Predictions of a model fitted to DFT for possibly hypothetical materials (not first-principles results):

formula  space group  functional  interband ε2 (1.25 eV)
Ir2Cu4GaAl  P4/mmm  ML-r2SCAN  23
InIrMn$_2$RhZr  R3m  ML-r2SCAN  28
HfMg$_4$N$_8$Re$_3$  R$\bar{3}$m  ML-r2SCAN  2.9
BaCuZn$_2$  R$\bar{3}$m  ML-r2SCAN  20
In$_9$Pd$_2$Y$_3$  P$\bar{1}$  ML-r2SCAN  36
CoRuAlSi  Pmma  ML-r2SCAN  20
LaOSnY$_2$  P4/mmm  ML-r2SCAN  18
Ge$_3$La$_{18}$P$_{14}$SrZn  P2  ML-r2SCAN+rVV10  10